Within ML-DFT-HSE06, hexagonal LiCa3NbCuO9 (space group P6_3mc, #186) is found to have a saturation magnetisation μ_0M_s of 0.036 T.